ML estimates

In0.625Al0.25Ga0.125As/Ga0.8125In0.1875Sb heterojunction on GaSb(001); ML-HSE06 + spin-orbit coupling (remark: this method failed a lab check); electron barrier from the first layer into the second 0.5 eV